compound; space group; system; method; predicted surface band gap [eV]
magnesium indium selenide (MgIn2Se4); P-3m1, trigonal; (0001)-oriented surface; ML-r2SCAN+rVV10; 0.84
ZnInON(010) surface; Pca21, orthorhombic; -; ML-r2SCAN; 0.41
KYS2(10-14) surface; R-3m, rhombohedral; -; ML-r2SCAN+rVV10; 2.66
P5N5Br10(11-1) surface; P-1, triclinic; -; ML-r2SCAN+rVV10; 3.62
Ac4Pd2ThTe8(123) surface; I-4, tetragonal; -; ML-r2SCAN+rVV10; 0.65
chromium niobate (CrNbO4); C2/c, monoclinic; (110)-oriented surface; ML-r2SCAN+U; 2.22
NaBeP(10-11) surface; P63/mmc, hexagonal; -; ML-r2SCAN+rVV10; 1.52
SrY3O(PO4)3(100) surface; P21/m, monoclinic; -; ML-r2SCAN+U; 4.97
K3SrGe4N3O5(010) surface; P-1, triclinic; -; ML-r2SCAN; 2.50
Rb4SrMn3F12(100) surface; Im-3m, cubic; -; ML-r2SCAN+U; 3.23
ZnSn(InO3)2(0001) surface; R-3, rhombohedral; -; ML-r2SCAN; 1.84
Ba3Fe2O6; I4/mmm; (001) surface; ML-r2SCAN+U; 2.11
barium zincate (BaZnO2); Pnma, orthorhombic; (001)-oriented surface; ML-r2SCAN; 2.52
RuSbP(010) surface; P21/c, monoclinic; -; ML-r2SCAN; 0.13
Cd3Sc4O9(001) surface; P-1, triclinic; -; ML-r2SCAN; 2.61
La3GaCrSe7(10-1) surface; P21, monoclinic; -; ML-r2SCAN; 0.38